Rough figures, taken from calculations and perturbed at random.

Approximate HSE06+SOC | InAlP (In fraction 0.625)/In0.1875Ga0.8125As0.3125P0.6875, pseudomorphic on GaAs(001) | electron barrier from the first layer into the second | about 0.0 eV
We report the approximate HSE binding energy (positive if they attract) (between neutral defects) for the C–O complex (C_S–O_S) in 2H-S2W (P6_3/mmc) (remark: C_S–O_S(0) has its parts in two layers) as -0.28 eV.
Turning to the Ge–Mg complex (Ge_Al–Mg_Al) in AlN, the approximate r²SCAN metastable transition level above valence band (-1/-2) amounts to about 4.03 eV.
Entry for Mo on In's site next to a vacancy of In in bixbyite In2O3 (Ia-3): approximate HSE binding energy (positive if they attract) (between neutral defects) = 4.0 eV.
Note that the approximate r2SCAN+rVV10 with HSE06 band edges electron barrier from the lower sheet into the upper for PtTeSe on SnSe2 is about 0.26 eV.
[approximate dielectric-dependent hybrid+SOC] The electron barrier from the first layer into the second for Sr0.5Pb0.5SnO3/Sr0.5Ca0.5ZrO3 on Sr0.5Ca0.5ZrO3(001) (remark: this method failed a lab check: barrier for electrons) is about 1.60 eV.
What does approximate r²SCAN give for the activation energy of diffusion of vacancy-assisted diffusion of substitutional Ru on Mo sites in Mo? about 3.71 eV.
Result for C on Al's site next to La on Al's site in alpha-Al2O3 (R-3c), approximate r²SCAN level, transition level above valence band (+2/+1): about -0.03 eV.
The approximate HSE06+SOC prediction for the electron barrier from the first layer into the second of MgSTe (Te fraction 0.375)/Hg0.375Cd0.625S0.9375Se0.0625, pseudomorphic on InP(001) is about -1.84 eV.
The approximate r²SCAN data give the unrelaxed work of separation for crystalline Pt3Nb on top of ZrO2, interfacial oxygen 4.5 nm⁻² (remark: a learned potential made the glass) as 3.8 J/m².
Method: approximate HSE; property: migration barrier (in all three dimensions); structure: Y migration by the vacancy mechanism in BAs (F-43m, zinc-blende, on B's site, paired with a vacancy of B, charge -3) (remark: In r2SCAN the search met a form with two or more host atoms on other elements' sites, 1.8 eV under the path's top); value: about 4.10 eV.
Next is Nb migration by the vacancy mechanism in HfO2 (Pca21, polar orthorhombic, on Hf's site, paired with a vacancy of Hf, charge -3) (remark: The r2SCAN search in the smaller supercell gave a path whose top lies 0.3 eV above this path's highest saddle in that same cell), where approximate HSE puts the top of the highest hop in which the guest moves at 2.45 eV.
With the approximate HSE functional, the top of the highest hop in which the guest moves for vacancy-assisted diffusion of substitutional Te on As sites in AsB (F-43m, zinc-blende, charge state -2) (remark: In r2SCAN the search met a form with two or more host atoms on other elements' sites, 8.0 eV under the path's top; The r2SCAN search in 64 sites also met a path whose top is at only about 7.8 eV; The program warned of excitonic_instability at the lowest form or on the highest hop, so an electronic state may not be the lowest) works out to 7.8 eV.
At the approximate HSE level, the binding energy (positive if they attract) (between neutral defects) for the Sn–Sn complex (Sn_In–Sn_In) in InP is 0.41 eV.
